dwornikite (NiSO₄·H₂O) by ML-r2SCAN+U -> hole mass 4.8 m_e
VCoSi on AlGaN₂(000-1) by ML-DFT-r2SCAN -> interface energy 2.26 J/m²